A fitted model's guesses for materials that may not exist (not calculations)

[ML-r2SCAN meta-GGA] LaSr5In2 (R-3m): formation enthalpy = -0.3 eV atom⁻¹
[ML-r2SCAN meta-GGA] MoW–amorphous HfO2 interface (remark: a learned potential made the glass; this method failed a lab check): effective work function (EWF) = 3.9 eV
[ML-r²SCAN+rVV10] Cs3AsSe4 (P-43m): formation enthalpy = -1.0 eV atom⁻¹
[ML-r²SCAN with HSE06's shift] a-Si0.45Y0.27Zr0.23B0.05O0.75N0.72 (remark: a learned potential made the glass; this method failed a lab check): estimated optical band gap Eg from the Tauc plot = 3.7 eV
[ML-DD-RSH-CAM] AcGaO3 (R-3c), O vacancy (remark: further charges may be stable): (0/1+) CTL above the VBM = 4.3 eV
[ML-r²SCAN+rVV10 with HSE06 band edges] Ni(001)–SrF2(111) (fluorite type) interface: Schottky barrier height for electrons = 3.3 eV
[ML-r2SCAN meta-GGA] PrTcC2 (Pnma): formation enthalpy = -0.2 eV atom⁻¹
[ML-r²SCAN with HSE06 band edges] HfNi2Ga on AlGaAs2(110) (remark: this method failed a lab check): Schottky barrier height for electrons = 0.8 eV